Crystal	Symmetry	Theory	Interband ε<sub>2</sub> at 2 eV
Ca3Au4Zn4	I-42m	ML-r²SCAN	11.4
U<sub>3</sub>CoSi<sub>2</sub>Te<sub>2</sub>C<sub>4</sub>	No. 119	ML-r²SCAN	11.8
Ta<sub>3</sub>AlC	No. 12	ML-r²SCAN	21.7
Ni2RhGa3	P4/mmm	ML-r²SCAN	11.9
AgGe<sub>5</sub>Bi<sub>4</sub>	No. 139	ML-r²SCAN	26.5
Hf<sub>2</sub>ZnV	No. 11	ML-r²SCAN	20.6
LaNiIn<sub>4</sub>	No. 63	ML-r²SCAN	23.1
CaPtInGa2	P4/mbm	ML-r²SCAN	20.3